Surrogate-model predictions

{"formula": "monoclinic HfO2", "sg": "P21/c", "case": "K at an interstitial site paired with B on the Hf sublattice at nearest-neighbour distance", "xc": "estimated HSE06", "remark": "shallow levels aren't counted", "depth of the +1/0 level below the CBM [eV]": 4.88}
{"formula": "anatase TiO2", "case": "1NN complex of the C-on-Ti substitution with the Nb-on-Ti substitution", "xc": "ML-HSE06", "binding energy at E_F = the conduction band's bottom [eV]": 0.18}
{"formula": "4H-SiC", "sg": "P63mc", "case": "nearest-neighbour configuration of Cu at an interstitial site and one B atom in place of a host Si atom", "xc": "ML-estimated HSE06", "energy released by the reaction B_Si(-1) + Cu_i(+1) → B_Si–Cu_i(0) [eV]": 1.47}
{"formula": "monoclinic ZrO2", "sg": "P21/c", "case": "substitutional Ge on the Zr site immediately neighbouring Zn substituting for Zr", "xc": "surrogate HSE06", "binding energy of the pair in charge state -2 [eV]": 0.34}
{"formula": "silicon", "case": "nearest-neighbour configuration of the Cu_i defect and Au occupying one Si site", "xc": "ML-estimated HSE06", "neutral-state association energy [eV]": 1.22}
{"formula": "2H-AlN", "case": "complex of Ba replacing an Al atom and substitutional O on the N sublattice", "xc": "ML-HSE06", "binding energy (positive if they attract) (between neutral defects) [eV]": 5.52}
{"formula": "β-Ga2O3", "sg": "C2/m", "case": "one Cr atom in an interstitial position and the Mg-on-Ga substitution on neighbouring sites", "xc": "ML-HSE06", "energy released by the reaction Mg_Ga(-1) + Cr_i(+3) → Mg_Ga–Cr_i(+2) [eV]": 1.6}
{"formula": "low quartz (SiO2)", "case": "Br_O-Y_Si pair", "xc": "ML-predicted HSE06", "remark": "shallow levels aren't counted", "E(0/-2) − E_VBM [eV]": 6.7}
{"formula": "SiGe, ordered as zinc blende (the real alloy is random)", "case": "N on the Si sublattice as a nearest neighbour of a single O interstitial", "xc": "ML-predicted HSE06", "binding energy evaluated at mid-gap [eV]": 0.68}
{"formula": "hexagonal La2O3", "case": "S_O substitutional defect with one C atom in place of a host O atom as its nearest neighbour", "xc": "estimated HSE06", "remark": "shallow levels aren't counted", "ε(+4/+2) referenced to the valence band edge [eV]": 2.76}
{"formula": "Hf0.5Zr0.5O2 in hafnia's polar orthorhombic form, with Hf and Zr in alternate (001) planes", "case": "nearest-neighbor pair of Re replacing a Hf atom and Li in place of one Zr atom", "xc": "ML-predicted HSE06", "binding energy of the pair in charge state -5 [eV]": -0.65}
{"formula": "bulk hexagonal BN", "case": "first-neighbour pair formed by a single K atom replacing B and a vacancy on the B sublattice", "xc": "estimated HSE06", "complex binding energy, K_B(0) + v_B(-1) → K_B–v_B(-1) [eV]": 4.64}